Surrogate-model predictions

ML-r2SCAN+rVV10 run on P-6m2 MoC(10-10) on Fd-3m Ti2C(100) finished: work of separation (WoS) = 4.6 J/m²